Estimates for ideal, clean interfaces

crystal	theory	remark	W_sep [J/m²]
BiI3 (01-12) (R-3) with a Ge2Sb2Te5 (0001) (P-3m1) overlayer	surrogate r2SCAN+rVV10	-	0.2
Ama2 Sr2GeSe4(100) on Fm-3m SnF3(110)	surrogate r2SCAN+rVV10	-	0.7
Ti6Ge5 (010) (Ibam) with a Nb2GaC (0001) (P6_3/mmc) overlayer	surrogate r2SCAN+rVV10	-	4.2
Ba2ZnN2 (001) (I4/mmm) with a KF (100) (Fm-3m) overlayer	surrogate r2SCAN+rVV10	-	0.4
Ta3Al2C (100) (P4_132) with an In (101) (I4/mmm) overlayer	surrogate r2SCAN+rVV10	-	2.5
SrF2 (110) (Fm-3m) with a Li2S (110) (Fm-3m) overlayer	surrogate r2SCAN+rVV10	-	0.9
CaO (100) (Fm-3m) with a Ca4Bi2O (001) (I4/mmm) overlayer	surrogate r2SCAN+rVV10	-	0.7
YPd3 (111) (Pm-3m) with a ScB12 (110) (Fm-3m) overlayer	surrogate r2SCAN+rVV10	-	3.5
CdTe (110) (F-43m) with a CaCrO4 (100) (I4_1/amd) overlayer	surrogate r2SCAN+rVV10	-	0.5
Pm-3m FeCo(110) on Pm-3m SrZrO3(100)	surrogate r2SCAN+rVV10	this method failed a lab check: work of separation	1.4
Pm-3m TaIr3(100) on C2/m AlNbO4(001)	surrogate r2SCAN+rVV10	this method failed a lab check: work of separation	2.1
HfO2 (110) (Fm-3m) with a WC (10-10) (P-6m2) overlayer	surrogate r2SCAN+rVV10	this method failed a lab check: work of separation	1.6
P63/mmc V2AlC(0001) on Pnnm FeP2(001)	surrogate r2SCAN+rVV10	this method failed a lab check: work of separation	5
NdZn (110) (Pm-3m) with a Mo3B2 (100) (P4/mbm) overlayer	surrogate r2SCAN+rVV10	-	3.5
I-42m Cu2ZnSiTe4(110) on Fd-3m Ge(110)	surrogate r2SCAN+rVV10	-	1.1
Fm-3m AgBr(100) on Cmc21 Si2N2O(100)	surrogate r2SCAN+rVV10	-	1
WC (11-20) (P-6m2) with a Ta5Si3 (110) (I4/mcm) overlayer	surrogate r2SCAN+rVV10	-	4.8
CaBr2 (100) (Pnnm) with a Ta2N (11-2-1) (P-31m) overlayer	surrogate r2SCAN+rVV10	this method failed a lab check: work of separation	0.6
KLaO2 (10-14) (R-3m) with a Zn (0001) (P6_3/mmc) overlayer	surrogate r2SCAN+rVV10	this method failed a lab check: work of separation	0.7
KI (100) (Fm-3m) with an As (0001) (R-3m) overlayer	surrogate r2SCAN+rVV10	this method failed a lab check: work of separation	0.2
P-6m2 WC(11-20) on P63mc MoN(10-11)	surrogate r2SCAN+rVV10	-	4.6
Y2C3 (110) (I-43d) with an YSi2 (001) (I4_1/amd) overlayer	surrogate r2SCAN+rVV10	-	2.1
Nb4O5 (201) (P4_2/nmc) with a Pm (0001) (P6_3/mmc) overlayer	surrogate r2SCAN+rVV10	-	2.3
Co2Si (100) (Pnma) with a MgAu (110) (Pm-3m) overlayer	surrogate r2SCAN+rVV10	-	2.8
KSmS2 (10-14) (R-3m) with an Os (0001) (P6_3/mmc) overlayer	surrogate r2SCAN+rVV10	this method failed a lab check: work of separation	1.4
Fm-3m Ca(111) on P6322 Ni3N(0001)	surrogate r2SCAN+rVV10	-	3.2
YGa2 (10-11) (P6/mmm) with a FeRh (100) (Pm-3m) overlayer	surrogate r2SCAN+rVV10	-	3.1
CaZnF4 (001) (I4_1/a) with a HfZrO4 (001) (P2_1) [ferroelectric hafnia (100)] overlayer	surrogate r2SCAN+rVV10	-	2.2
ZnO (11-20) (P6_3mc) with an InF3 (10-14) (R-3c) overlayer	surrogate r2SCAN+rVV10	-	1.3
Ba2In2O5 (100) (Ima2) with a ZnSb2O6 (101) (P4_2/mnm) overlayer	surrogate r2SCAN+rVV10	-	2.2
HoMg (100) (Pm-3m) with a Mn2Au (001) (I4/mmm) overlayer	surrogate r2SCAN+rVV10	-	2.8
CaO (100) (Fm-3m) with a V3Si (111) (Pm-3n) overlayer	surrogate r2SCAN+rVV10	this method failed a lab check: work of separation	1.8